{"formula": "Suzuki-type Na₆CdCl₈", "case": "Dy_Cd", "xc": "ML-r²SCAN with HSE06 band edges", "remark": "further charges may be stable; 4f levels left out", "(1+/0) level relative to the valence band maximum [eV]": 4.52}
{"formula": "Ba₃ZnPtO₆", "sg": "R3̄c", "case": "K_Ba", "xc": "ML-r²SCAN with HSE06 band edges", "remark": "further charges may be stable", "(0/1-) level relative to the valence band maximum [eV]": 0.65}
{"formula": "Lu on top of a-ZrO₂, with 2 O/nm² at the interface", "xc": "ML-r2SCAN", "remark": "a learned potential made the glass", "unrelaxed W_ad [J/m2]": 5.38}
{"formula": "strontium hydroxychloride (100)", "sg": "C2/m", "xc": "ML-r²SCAN+rVV10", "surface energy σ [J/m2]": 0.37}